Estimated by a model fitted to DFT

| crystal | space group | case | functional | result |
|---|---|---|---|---|
| m-hafnium dioxide | - | K at an interstitial site neighboring Hf-site In (Kᵢ–In(Hf)) | ML-predicted HSE06 | Eb (isolated defects minus complex) for In(Hf) (q = -1) + Kᵢ (q = -1) -> (In(Hf)–Kᵢ) (q = -2) 0.5 eV |
| wurtzite GaN | P63mc | vacancy of N next to interstitial Be | estimated HSE06 | Eb (isolated defects minus complex) for V(N) (q = -1) + Beᵢ (q = +2) -> (V(N)–Beᵢ) (q = +1) 2.68 eV |
| alpha-Al2O3 | R-3c | Re on Al's site next to Si on Al's site | estimated HSE06 | Eb (isolated defects minus complex) for Re(Al) (q = +3) + Si(Al) (q = +1) -> (Re(Al)–Si(Al)) (q = +4) -1.18 eV |
| β-silicon carbide | - | C-site Pt neighboring Si-site N (Pt(C)–N(Si)) | ML-estimated HSE06 | Eb (isolated defects minus complex) for N(Si) (q = +1) + Pt(C) (q = +2) -> (N(Si)–Pt(C)) (q = +3) 0.78 eV |